Wherever a method is named below, the value is a machine-learned estimate of what it would give, not a calculation or measurement. Some random noise has been added.

Using ML-r2SCAN, we find that the bulk-to-interface segregation energy for a single As atom replacing Si at the junction of TaRh3 (relaxed from COD 1537859) and Si(001) (remark: an idealized interface) is -0.93 eV.
If you need the work of separation (relaxed separated slabs minus the joined interface, per unit area, with the impurity on its preferred side) for the Rh(111)/α-silicon nitride-type Si3N4(0001) junction incorporating 0.44 ML of Mg (remark: not checked against measurements), ML-r2SCAN gives 1.86 J/m².
Using ML-HSE06, we find that the binding energy (energy released when two neutral defects form a neutral pair) for a vacant lattice site next to Sr on a host lattice site in silicon is 2.94 eV.
Method: ML-r2SCAN; property: relaxed interfacial work of separation; structure: the Rh(111)/SiO2(101) (α-cristobalite structure) boundary decorated with F at 3.7 atoms per nm² (remark: not checked against measurements); value: about 0.5 J/m2.
Next is F at a site normally held by Se with one Sb atom in place of a host Se atom as its nearest neighbour in zinc-blende ZnSe, where ML-HSE06 puts the pair stabilization energy (energy saved by combining two neutral defects into a neutral complex) at about 1.9 eV.
The ML-HSE06 result for the total binding energy (energy released on assembling the neutral cluster from isolated neutral defects) of a cluster of one Si and one B substituted next to a vacancy in Ge (Fd-3m) is -0.12 eV.
Question: For a single In atom replacing Ge and an interstitial N atom side by side in SiGe, what is the binding energy (neutral pair relative to its separate neutral parts, positive if bound) in ML-HSE06? Answer: about 1.3 eV.
The relaxed film-substrate work of separation for the Sb(0001)/fluorite-type CaF2(111) interface with C at a dose of 1.3e15 cm^-2 (remark: not checked against measurements), according to ML-r2SCAN, is 0.1 J/m².
Using ML-HSE06, we find that the complex binding energy (sum of the two neutral formation energies minus that of the neutral pair) for P substituting for W directly beside Br on the S sublattice in WS2 (P63/mmc) is 2.5 eV.
Evaluating the interfacial segregation energy for one Au atom in an interstitial position at the V/Ge(001) interface (remark: an idealized interface) with ML-r2SCAN gives -2.5 eV.
Entry for germanium with an interstitial Zr atom sitting right next to an extra Mn atom between lattice sites: ML-HSE06 pair dissociation energy (energy needed to split the neutral pair into isolated neutral defects) = about 1.8 eV.
